# Learned estimates of DFT results for materials that may not exist

SSi2 (space group Pnnm), at 300 K / ML-r2SCAN meta-GGA / isotopically pure lattice thermal conductivity 22.0 W/(m K)